Surrogate-model predictions

Task: estimate the ML-r²SCAN+rVV10 result for TiB₂(10-12) on top of Bi₂OS₂(001) (remark: this method failed a lab check: work of separation).
Answer: work per unit area to separate the interface into two free surfaces 2.5 J m-2

Task: estimate the ML-r²SCAN+rVV10 result for Fm-3m ScSb(100) on Pnma Sr2Sn(001) (remark: this method failed a lab check: work of separation).
Answer: work per unit area to separate the interface into two free surfaces 0.9 J m-2